These calculated values have been blurred a little, so none is exact.

When HfO$_{2}$(101) (P4$_{2}$/nmc) on HgCdTe$_{2}$(100) (P$\bar{4}$m2) [zincblende (110)] is treated with approximate r2SCAN+rVV10 with HSE06 band edges, the valence offset (film less substrate) is about -2.96 eV.
At the approximate r2SCAN+rVV10 with HSE06 band edges level, the valence offset (film less substrate) for Ba$_{3}$Nb$_{2}$O$_{8}$(0001) (R$\bar{3}$m) on NiPS$_{3}$(001) (C2/m) is 1.0 eV.
Within approximate r2SCAN+rVV10 with HSE06 band edges, the valence offset (film less substrate) for SiC$_{2}$N$_{4}$(110) (Pn$\bar{3}$m) on HfSe$_{2}$(0001) (P$\bar{3}$m1) comes to about -3.70 eV.
Within approximate r2SCAN+rVV10 with HSE06 band edges, the valence offset (film less substrate) for MgB$_{7}$(010) (Imma) on AgBr(100) (Fm$\bar{3}$m) comes to about 0.38 eV.
This section concerns ZnCN$_{2}$(110) (I$\bar{4}$2d) on AlInP$_{2}$(100) (P$\bar{4}$m2) [zincblende (110)], whose valence offset (film less substrate) in approximate r2SCAN+rVV10 with HSE06 band edges is -1.3 eV.
Using approximate r2SCAN+rVV10 with HSE06 band edges, we find that the valence offset (film less substrate) for Pbca ZnSb(100) on Fm-3m MgS(100) is about 1.5 eV.
For BaTiO$_{3}$(11$\bar{2}$0) (R3m) on GaN(110) (F$\bar{4}$3m), the valence offset (film less substrate) at the approximate r2SCAN+rVV10 with HSE06 band edges level of theory is about -2.02 eV.
The short answer is that the approximate r2SCAN+rVV10 with HSE06 band edges valence offset (film less substrate) for RuS$_{2}$(100) (Pa$\bar{3}$) on La$_{2}$O$_{2}$S(01$\bar{1}$1) (P$\bar{3}$m1) is about 0.37 eV.
At the approximate r2SCAN+rVV10 with HSE06 band edges level, the valence offset (film less substrate) for AlN(11$\bar{2}$0) (P6$_{3}$mc) on Nb$_{2}$O$_{5}$(100) (C2/c) is 0.13 eV.
The table lists the approximate r2SCAN+rVV10 with HSE06 band edges valence offset (film less substrate) for In$_{4}$Te$_{3}$(100) (Pnnm) on RbYS$_{2}$(10$\bar{1}$4) (R$\bar{3}$m) as 2.63 eV.
Turning to As$_{2}$Te$_{3}$(001) (C2/m) on PdS$_{2}$(001) (Pbca), the approximate r2SCAN+rVV10 with HSE06 band edges valence offset (film less substrate) amounts to about 0.02 eV.
Property: valence offset (film less substrate); system: GaPO$_{4}$(0001) (P3$_{1}$21) on CaMg$_{2}$Sb$_{2}$(0001) (P$\bar{3}$m1); approximate r2SCAN+rVV10 with HSE06 band edges value: about -5.08 eV.
The approximate r2SCAN+rVV10 with HSE06 band edges functional places the valence offset (film less substrate) for MgO$_{2}$H$_{2}$(0001) (P$\bar{3}$m1) on KPrS$_{2}$(0001) (R$\bar{3}$m) (remark: 4f levels left out) at -3.03 eV.
The approximate r2SCAN+rVV10 with HSE06 band edges number for the valence offset (film less substrate) of Cu$_{2}$ZnGeTe$_{4}$(001) (I$\bar{4}$) on BN(100) (F$\bar{4}$3m) is about 1.41 eV.
Approximate r2SCAN+rVV10 with HSE06 band edges | Pnnm CaBr2(010) on Pm-3m RbCaF3(100) | valence offset (film less substrate) | about 3.86 eV
If approximate r2SCAN+rVV10 with HSE06 band edges is used for PbTiO$_{3}$(100) (P4mm) on Al$_{5}$C$_{3}$N(0001) (P6$_{3}$/mmc), the resulting valence offset (film less substrate) is about -1.5 eV.
